Machine-learning estimates, not calculations

ML-predicted HSE06 run on β-Ga2O3, nearest-neighbor pair of Ca in place of one Ga atom and an As_O substitution (remark: shallow levels aren't counted) finished: thermodynamic +4/+2 level above the valence band = 1.51 eV
ML-r2SCAN run on Al2O3, As_O with a neighbouring V_O [-1], θ-phase finished: diffusion barrier = 4.17 eV
ML-HSE06 run on zinc-blende BAs, substitutional Ca on the B site directly beside As on the B sublattice finished: binding energy in the neutral charge state = 1.32 eV
surrogate HSE06 run on anatase TiO2 (I41/amd), Al_Ti substitution next to S replacing an O atom (remark: shallow levels aren't counted) finished: position of the +3/+1 level above the VBM = 2.26 eV
estimated r2SCAN run on Ir (Fm-3m), B on interstitial sites, fcc finished: diffusion barrier = 1.35 eV
ML-estimated HSE06 run on HfO2 (Pca21), phosphorus at a hafnium site next to a vacant hafnium site (remark: shallow levels aren't counted) finished: ε(0/-1) referenced to the valence band edge = 1.68 eV
ML-r2SCAN run on bulk 2H-WSe2, S atom at an interstitial site carrying total charge -2 finished: migration barrier = 1.39 eV
ML-estimated HSE06 run on sphalerite ZnTe, Al on Zn's site next to a vacancy of Te finished: binding energy with pair and constituents neutral = 0.16 eV